Surrogate-model predictions

At the ML-estimated r2SCAN level, the +3 state of As in interstitial configuration in YOF (rhombohedral) shows a kinetic barrier to long-range diffusion of 1.87 eV.
According to ML-estimated HSE06, the first-neighbour pair formed by one Cd atom in place of a host Ga atom and Sr occupying one Ga site in zinc-blende GaP has a neutral complex dissociation energy of 0.5 eV.